Within ML-r²SCAN with hybrid band edges, the a-Zr₀.₈La₀.₂O₁.₉/4H-SiC interface (remark: a learned potential made the glass; this method failed a lab check) is found to have an electron barrier of 0.3 eV.

the a-ZnTiO₃/1L tungsten disulfide interface was studied in ML-r²SCAN with hybrid band edges (remark: a learned potential made the glass; this method failed a lab check), where its electron barrier equals 1.0 eV.

Within ML-r²SCAN with hybrid band edges, the a-Ga₂Hf₂O₇/silicon interface (remark: a learned potential made the glass; this method failed a lab check) is found to have an electron barrier of 0.7 eV.

the a-Al₀.₇Y₀.₃O₁.₀₉N₀.₂₇/4H-SiC interface was studied in ML-r²SCAN with hybrid band edges (remark: a learned potential made the glass; this method failed a lab check), where its electron barrier equals 0.6 eV.